Ca₃Mn₆Ga₃Co₆Ge₄ (space group P6₃/mmc)
functional: ML-r²SCAN
shear modulus μ: 57 GPa